Learned estimates of DFT results

ML-r²SCAN+rVV10 predicts that Im-3 IrP3(100) on P42/nmc HfO2(001) (remark: this method failed a lab check) has a work of separation per unit area of 0.9 J/m2.